Surrogate-model predictions

{"compound": "Cu3Au(111) on LiAlO2(100) (γ-LiAlO2 structure)", "method": "ML-estimated r2SCAN+rVV10", "remark": "this method failed a lab check: a work of adhesion's change between two substrates", "work of separation [J/m²]": 0.56}
{"compound": "tetragonal Fe₂B(001) covered by tetragonal HfH₂(112)", "method": "ML-estimated r2SCAN+rVV10", "work of separation [J/m²]": 2.98}
{"compound": "AgMg(110) on MgF2(100) (rutile structure)", "method": "ML-estimated r2SCAN+rVV10", "remark": "this method failed a lab check: a work of adhesion's change between two substrates", "work of separation [J/m²]": 0.43}
{"compound": "trigonal TiSe₂(0001) covered by hexagonal NbB₂(101̄1)", "method": "ML-estimated r2SCAN+rVV10", "work of separation [J/m²]": 0.72}
{"compound": "orthorhombic MoGe₂(101) covered by cubic LaPb₃(100)", "method": "ML-estimated r2SCAN+rVV10", "work of separation [J/m²]": 2.19}
{"compound": "CuAu-I-type MnPt(110) covered by cubic Fe₄N(111)", "method": "ML-estimated r2SCAN+rVV10", "work of separation [J/m²]": 3.86}
{"compound": "orthorhombic BaB₂Se₆(001) covered by NaCl-type TbAs(100)", "method": "ML-estimated r2SCAN+rVV10", "remark": "this method failed a lab check: work of separation", "work of separation [J/m²]": 0.42}
{"compound": "cubic BAs(110) covered by rhombohedral SrCN₂(011̄2)", "method": "ML-estimated r2SCAN+rVV10", "work of separation [J/m²]": 0.35}